Every entry in this file is a machine-learned estimate of what the listed functional would return, not a calculated or measured result. Some random noise has been added.

Entry for Ba(110) on MgO(001) (rock salt structure) with N impurities at 1.0e15 cm⁻² where the two meet (remark: this method failed a lab check: a work of adhesion's change between two substrates): ML-r2SCAN+rVV10 relaxed separation energy per unit area = 0.2 J/m².
For reference, the ML-r2SCAN+rVV10 relaxed separation energy per unit area for the Ni(111)/ZnAl2O4(001) (spinel structure) stack with 8.5e14 S atoms per square centimetre between the layers (remark: this method failed a lab check: a work of adhesion's change between two substrates) is 0.5 J/m².
In the case of Bi(0001) on W-ended WC(0001) (tungsten carbide structure) with N at a coverage of 1.14 ML between them (remark: not checked against measurements), the work of separation (relaxed separated slabs minus the joined interface, per unit area, with the impurity on its preferred side) from ML-r2SCAN is 0.41 J/m2.
In ML-r2SCAN, the interfacial work of separation associated with tetragonal zirconia-type ZrO2(001) coated with In(101), with 4.8e14 atoms/cm² of O at the boundary (remark: not checked against measurements) is 1.0 J/m².
The relaxed separation energy per unit area for the Co(0001)/Y2SiO5(-111) (X2 oxyorthosilicate structure) stack with H at 9.2 atoms per nm² between the layers (remark: not checked against measurements), according to ML-r2SCAN, is 0.8 J/m2.
For a system consisting of the interface between RuAl(110) and Hf-ended SrHfO3(101) (orthorhombic perovskite structure) containing S at an areal density of 8.3 nm^-2 (remark: this method failed a lab check: a work of adhesion's change between two substrates), the ML-r2SCAN+rVV10 impurity-modified work of separation is 0.54 J/m2.
Modelling an interface holding S at 11.6 atoms per nm² between TiN(001) and Ti-ended aluminium diboride-type TiB2(0001) (remark: this method has passed no lab check, and failed one on pairs that react) with ML-r2SCAN+rVV10, one finds that the relaxed work of adhesion is 1.2 J/m².
If you need the relaxed film-substrate work of separation for NaF(001) (rock salt structure) covered first with a sheet density of 8.8e14 C atoms per cm² and then with CuAu(101) (remark: this method failed a lab check: a work of adhesion's change between two substrates), ML-r2SCAN+rVV10 gives about 0.5 J/m2.
ML-r2SCAN puts the relaxed work of adhesion for Sn(100) on ZnAl2O4(001) (spinel structure) with a sheet density of 9.2e14 Mn atoms per cm² trapped beneath the film (remark: not checked against measurements) at 0.94 J/m².
Property: relaxed film-substrate work of separation; system: In(101) on Sr-ended SrMoO3(001) (cubic perovskite structure) with 6.4 atoms/nm² of H between them (remark: not checked against measurements); ML-r2SCAN value: 0.5 J/m².
Result for Rh(001) deposited over 3.3e14 atoms/cm² of H on AlF3(10-10) (rhombohedral trifluoride structure) (remark: not checked against measurements), ML-r2SCAN level, relaxed work of separation (impurity left on the energetically preferred surface): about 0.1 J/m².
For a system consisting of the Pt(111)/LiNbO3(11-20) (lithium niobate structure) boundary decorated with 2.4 atoms/nm² of F (remark: not checked against measurements), the ML-r2SCAN relaxed work of separation (cost per unit area of detaching the film, with the impurity on the more favourable face) is about 0.8 J/m².
Note on Ag(001) bonded to rock salt-type HfC(001) with P impurities at 4.7e14 cm⁻² in between (remark: this method has passed no lab check, and failed one on pairs that react): interfacial work of separation (both surfaces relaxed, impurity retained by the one that binds it more strongly) with ML-r2SCAN+rVV10 is 1.3 J/m2.
Next is the interface between Cr(110) and tetragonal zirconia-type HfO2(101) containing 5.4 atoms of S per square nanometre (remark: not checked against measurements), where ML-r2SCAN puts the work of separation at about 0.3 J/m2.
Note on the Ag(001)/scheelite-type HfGeO4(001) interface after the addition of S at 0.38 monolayer coverage (remark: this method failed a lab check: a work of adhesion's change between two substrates): relaxed adhesion energy (work per area to split the interface, minimized over which surface keeps the impurity) with ML-r2SCAN+rVV10 is about 0.5 J/m².
When an overlayer of Pt(111) on Pt-ended PtCoO2(0001) (delafossite structure) with 1/4 ML of F at the buried interface (remark: not checked against measurements) is treated with ML-r2SCAN, the interfacial work of separation (both surfaces relaxed, impurity retained by the one that binds it more strongly) is 2.1 J/m2.
